Estimates for ideal, clean interfaces

Q: What does ML-predicted r²SCAN+rVV10 give for I4/mcm Mo₅Si₃ (110)/R3m NiS (112̄0)?
A: The ideal work of separation (W_sep) is 3.06 J/m^2.

Task: estimate the ML-predicted r²SCAN+rVV10 result for I4₁/amd WB (112)/P6₃/mmc Zr (101̄1).
Answer: ideal work of separation (W_sep) 4.62 J/m^2

Task: estimate the ML-predicted r²SCAN+rVV10 result for Imma BaAg₂ (011)/Cmcm Zr₃AlN (001).
Answer: ideal work of separation (W_sep) 1.75 J/m^2

Task: estimate the ML-predicted r²SCAN+rVV10 result for I4122 CdAs2(100) on Fm-3m PbF2(111).
Answer: ideal work of separation (W_sep) 0.41 J/m^2

Q: What does ML-predicted r²SCAN+rVV10 give for Pm-3m YbIn(111) on P63/mmc MoTe2(0001) (remark: this method failed a lab check: work of separation)?
A: The ideal work of separation (W_sep) is 0.77 J/m^2.

Q: What does ML-predicted r²SCAN+rVV10 give for P6/mmm NbB₂ (112̄0)/Fd3̄m MgCu₂ (100)?
A: The ideal work of separation (W_sep) is 2.99 J/m^2.

Task: estimate the ML-predicted r²SCAN+rVV10 result for P42/mnm MoO2(100) on Pbam Ru5Si3(010).
Answer: ideal work of separation (W_sep) 1.5 J/m^2

Task: estimate the ML-predicted r²SCAN+rVV10 result for Fm3̄m SrCl₂ (110)/Pm3̄m SrZrO₃ (110).
Answer: ideal work of separation (W_sep) 0.85 J/m^2

Q: What does ML-predicted r²SCAN+rVV10 give for Fm3̄m TaN (100)/Fm3̄m Rb₂S (110) (remark: this method failed a lab check: work of separation)?
A: The ideal work of separation (W_sep) is 0.65 J/m^2.

Task: estimate the ML-predicted r²SCAN+rVV10 result for P-3m1 Ni2In3(01-11) on P63/mmc Cr2AlC(10-10).
Answer: ideal work of separation (W_sep) 1.82 J/m^2

Q: What does ML-predicted r²SCAN+rVV10 give for P6₃/mmc MoSe₂ (0001)/P2₁3 ZrOS (110)?
A: The ideal work of separation (W_sep) is 0.29 J/m^2.

Task: estimate the ML-predicted r²SCAN+rVV10 result for P6₃/mcm Zr₅Si₃ (101̄0)/Pna2₁ MgGeN₂ (010) (remark: this method failed a lab check: work of separation).
Answer: ideal work of separation (W_sep) 2.98 J/m^2

Q: What does ML-predicted r²SCAN+rVV10 give for F4̄3m ErNiSb (110)/Fd3̄m Si (110)?
A: The ideal work of separation (W_sep) is 2.27 J/m^2.

Q: What does ML-predicted r²SCAN+rVV10 give for Pt3Sn(111) on YPO4(100) (zircon structure) (remark: this method failed a lab check: a work of adhesion's change between two substrates)?
A: The separation work is 0.73 J/m^2.

Task: estimate the ML-predicted r²SCAN+rVV10 result for Pm3̄m ScPt (110)/Ia3̄ Pr₂O₃ (110) (remark: this method failed a lab check: work of separation).
Answer: ideal work of separation (W_sep) 1.53 J/m^2

Q: What does ML-predicted r²SCAN+rVV10 give for I4/mcm Mo₂B (001)/Fm3̄m AgBr (100) (remark: this method failed a lab check: work of separation)?
A: The ideal work of separation (W_sep) is 1.83 J/m^2.

Task: estimate the ML-predicted r²SCAN+rVV10 result for F4̄3m TiNiSn (100)/I4₁/amd BaCu₂O₂ (001).
Answer: ideal work of separation (W_sep) 2.1 J/m^2

Q: What does ML-predicted r²SCAN+rVV10 give for Cmc21 BaZnF4(110) on R-3m RbSmO2(10-14)?
A: The ideal work of separation (W_sep) is 0.93 J/m^2.

Task: estimate the ML-predicted r²SCAN+rVV10 result for P3̄m1 Mg₃Sb₂ (0001)/I4₁/amd TiO₂ (112).
Answer: ideal work of separation (W_sep) 0.95 J/m^2

Q: What does ML-predicted r²SCAN+rVV10 give for Sr (111)/SrMoO₄ (112) (remark: this method failed a lab check: a work of adhesion's change between two substrates)?
A: The separation work is 0.91 J/m^2.

Q: What does ML-predicted r²SCAN+rVV10 give for Pm3̄m ErMg (110)/P6₃mc MgTe (112̄0) (remark: this method failed a lab check: work of separation)?
A: The ideal work of separation (W_sep) is 1.11 J/m^2.

Q: What does ML-predicted r²SCAN+rVV10 give for P4/mcc NbTe4(110) on Im-3m Mo(110)?
A: The ideal work of separation (W_sep) is 2.3 J/m^2.

Q: What does ML-predicted r²SCAN+rVV10 give for Fm-3m Cu(111) on Pnnm OsSb2(010) (remark: this method failed a lab check: work of separation)?
A: The ideal work of separation (W_sep) is 1.94 J/m^2.

Task: estimate the ML-predicted r²SCAN+rVV10 result for Fd3̄m PrPt₂ (100)/Fm3̄m ErAs (100).
Answer: ideal work of separation (W_sep) 2.04 J/m^2